Machine-learned estimates follow: all values approximate what the named method would give, and none is a calculation or measurement. Some random noise has been added.

Evaluating the complex binding energy for neutral pair from neutral constituents (positive means attraction) for Ga on Si's site next to interstitial Ti in diamond cubic Si (Fd-3m) with ML-estimated HSE06 gives 1.5 eV.
Property: binding energy (positive if they attract) (between neutral defects); system: a Se-for-O substitution complexed with an Au-for-Ce substitution in fluorite cerium(IV) oxide; ML-estimated HSE06 value: about 1.49 eV.
Our ML-estimated HSE06 estimate of the binding energy of the complex for neutral defects (energy released on pairing) for F on Si's site next to interstitial Al in diamond cubic Si (Fd-3m) is about 4.0 eV.
The ML-estimated r²SCAN number for the interfacial segregation energy of substitutional magnesium on the Si site at the buried interface of CaSi (CrB type)-covered SiGe (001) (remark: an idealized interface) is -1.23 eV.
For reference, the ML-estimated r²SCAN minimum segregation energy (interface minus semiconductor interior, at the most favourable site) for a single bismuth atom replacing Si at an interface site in the Ho2Si2O7/Si (001) stack (remark: an idealized interface; a learned potential made the glass) is -0.5 eV.
Entry for IrO2 (100) covered first with fluorine at 0.20 monolayer coverage and then with TiAl (101) (remark: not checked against measurements): ML-estimated r²SCAN film-substrate work of separation (including relaxation, with the impurity remaining on the surface where it is more stable) = 4.3 J m-2.
System: the Nb (110)/polar orthorhombic hafnia-structured HfO2 (210) interface with chlorine impurities at 7.9e14 cm⁻² (remark: this method failed a lab check: a work of adhesion's change between two substrates); functional: ML-estimated r2SCAN+rVV10; interfacial work of separation: 0.6 J m-2.
Question: For the Sn (100)-on-Hf-ended SrHfO3 (101) interface carrying a sheet density of 1.1e15 nitrogen atoms per cm² (remark: not checked against measurements), what is the relaxed work of separation in ML-estimated r²SCAN? Answer: 0.05 J m-2.
We consider an added sulfur atom on top of the layer as a nearest neighbour of lanthanum occupying one Te site in single-layer MoTe2 (remark: all defects neutral), for which the ML-estimated HSE06 pair binding energy is 1.8 eV.
Result for an extra oxygen atom on the monolayer in the first coordination shell of silicon at a site normally held by Se in single-layer WSe2, ML-estimated HSE06 level, pair stabilization energy (energy saved by combining two neutral defects into a neutral complex): 2.52 eV.
Going by ML-estimated r2SCAN+rVV10, the relaxed adhesion energy (work per area to split the interface, minimized over which surface keeps the impurity) for a film of Ir (111) on Na2O (111) with 7.7 atoms/nm² of titanium at the interface (remark: this method failed a lab check: a work of adhesion's change between two substrates) should be 1.7 J m-2.
For reference, the ML-estimated HSE06 binding energy E_b (> 0 is attractive) for neutral pair from neutral constituents for the Ba(Si)–Sc(Ge) center in zinc-blende Si₀.₅Ge₀.₅ (ordered alloy) is 2.45 eV.
Result for a P-for-O substitution adjacent to an interstitial Li atom in hafnium zirconate (Pc, chemically ordered alloy), ML-estimated HSE06 level, binding energy (positive if they attract) (between neutral defects): 2.4 eV.
ML-estimated HSE06 puts the binding energy of the complex (neutral pair from neutral constituents, energy cost of separating the pair) for the Co-Zr pair (Co_C–Zrᵢ) in cubic diamond (C) at 6.7 eV.
Using ML-estimated r2SCAN+rVV10, we find that the work of adhesion (energy per area to part the interface into relaxed surfaces, leaving the impurity where the energy is lower) for the Ir (111)/baddeleyite-structured ZrO2 (-111) stack with boron at a coverage of 0.86 ML between the layers (remark: this method failed a lab check: a work of adhesion's change between two substrates) is 2.1 J m-2.
